Estimates, from a fitted model

compound | ML-estimated fundamental gap [eV]
FeVO3, 0.72
CdTl9Nb3Te12S, 1.14
AgZn2BCl2O3, 4.18
Dy3.3Te3S4I0.7, 1.44
Bi2GeTe3, 0.16
Al0.46In0.54Sb, 1.04
Sm2EuO4, 2.42
BaSiAg2Se4, 1.79
BaPS2.97Te0.03, 4.05
Be3Cs2Te4, 2.95
N0.04B1.96O3, 5.26
Hg0.96N0.04I, 2.11
HgSc2Se4, 1.01
K3Bi0.4Sb1.6Br9, 2.38
GaISe, 2.72
LiFe2BiO5, 1.83